Machine-learning estimates for materials that may not exist:

Hf$_2$Pd$_2$Bi (space group No. 10) by ML-DFT-r2SCAN -> estimated band gap 0.0 eV